Output of a DFT surrogate (not first-principles results)

Compound	Symmetry	System	Theory	Remark	Result
Ca<sub>4</sub>Ta<sub>6</sub>O<sub>19</sub>	I23	Mg dopant on a Ca site (Mg<sub>Ca</sub>)	an ML model of the study of a defect (r2SCAN, against HSE06's band edges)	further charges may be stable	defect formation energy E<sub>f</sub> (E<sub>F</sub> at midgap, most favorable chemical potentials) 0.67 eV
SrY<sub>2</sub>S<sub>4</sub>	Pnma	Pm dopant on an Y site (Pm<sub>Y</sub>), in the growth that favours it most	ML-r2SCAN with HSE06 band edges	further charges may be stable	defect formation enthalpy with the Fermi energy at midgap 0.06 eV
CuBe<sub>2</sub>GaTe<sub>4</sub>	I-42m	Hg dopant on a Ga site (Hg<sub>Ga</sub>)	an ML model of the study of a defect (r2SCAN, against HSE06's band edges)	further charges may be stable	defect formation energy E<sub>f</sub> (E<sub>F</sub> at midgap, most favorable chemical potentials) 0.00 eV
Ta3NbSb3AsO20	I-4	interstitial As, in the growth that favours it most	ML-r2SCAN with HSE06 band edges	further charges may be stable	defect formation enthalpy with the Fermi energy at midgap 0.86 eV
GdSbO<sub>4</sub>	C2/c	interstitial Sb (Sb<sub>i</sub>), in the growth that favours it most	ML-r2SCAN with HSE06 band edges	further charges may be stable	defect formation enthalpy with the Fermi energy at midgap 3.26 eV
Mg<sub>4</sub>W<sub>3</sub>TeO<sub>16</sub>	P3m1	Nb dopant on a W site (Nb<sub>W</sub>), in the growth that favours it most	ML-r2SCAN with HSE06 band edges	further charges may be stable	defect formation enthalpy with the Fermi energy at midgap 1.35 eV
ordered W<sub>0.5</sub>Mo<sub>0.5</sub>SeS	P-6m2	Nb dopant on a W site (Nb<sub>W</sub>), in the growth that favours it most	ML-r2SCAN+rVV10 with HSE06 band edges	further charges may be stable	defect formation enthalpy with the Fermi energy at midgap -0.32 eV
pyrope (Mg<sub>3</sub>Al<sub>2</sub>Si<sub>3</sub>O<sub>12</sub>)	-	Na at an interstitial site (Na<sub>i</sub>)	an ML model of the study of a defect (r2SCAN, against HSE06's band edges)	further charges may be stable	defect formation energy E<sub>f</sub> (E<sub>F</sub> at midgap, most favorable chemical potentials) 2.92 eV
SrY2O4	Pnma	Mg on Y's site, in the growth that favours it most	ML-r2SCAN with HSE06 band edges	further charges may be stable	defect formation enthalpy with the Fermi energy at midgap 0.23 eV
CuAlSnSe<sub>4</sub>	I-4	Si dopant on an Al site (Si<sub>Al</sub>), in the growth that favours it most	ML-r2SCAN+rVV10 with HSE06 band edges	further charges may be stable	defect formation enthalpy with the Fermi energy at midgap 0.44 eV
ordered TiZn<sub>0.6</sub>Hg<sub>0.4</sub>N<sub>2</sub>	Fm-3m	Zn on the Ti site (Zn<sub>Ti</sub>), in the growth that favours it most	ML-r2SCAN with HSE06 band edges	further charges may be stable	defect formation enthalpy with the Fermi energy at midgap 1.53 eV
copper(I) chromite	P-3m1	Cu on the Cr site (Cu<sub>Cr</sub>), in the growth that favours it most	ML-r2SCAN with HSE06 band edges	further charges may be stable	defect formation enthalpy with the Fermi energy at midgap 0.56 eV